# Properties predicted by machine learning for possibly hypothetical materials (not calculations)

[ML-DFT (r2SCAN)] Sr3Sb2P4O18 (Pnma, no. 62): mean linear CTE at 300 K = 8.0 10⁻⁶/K